Estimates, from a fitted model

ML-estimated Debye temperature [K]:
SrSc2Au (Cmcm), 200
MnNi0.77V0.23Ge, 370
D011 Al3Ni, 530
TaNbMo, 310
NbBi, 230
AuRu2As1.84P0.16, 270
Ba5Ga4Bi5, 150
MnRu0.1Rh0.9Bi3, 110
MgCu2S, 340
Ru3Si5Y2, 440
BaCo2Sb2, 250
LaSi3Os (I4mm, No. 107), 380
CuIr2Te3.9S0.1, 160
Cd2Si4C3, 530
Y10Ir0.5Cd3.5, 220
PdIn6Mn2O8, 340
Ta0.9Zr0.1, 250
CaCuH4, 490
Ga0.06Ni0.94, 450
Al16Eu6Pt7, 260
HfN0.561C0.374, 490
Mg2EuH6, 450
Sr2MnCo2P2O2 (I4/mmm), 340
NaCa0.2Zn3.8P3, 320
TmP2Pd4, 260
Ca2Ni2Ge, 310
Ge0.9Pt0.1, 300
K2Ru3As3 (P-6m2, No. 187), 220
Tl16Fe27Ni57 (Pm-3m, No. 221), 280
B0.8Fe0.2OBr, 220
ErTbNbScV, 210
SrCa3Ru4O12, 480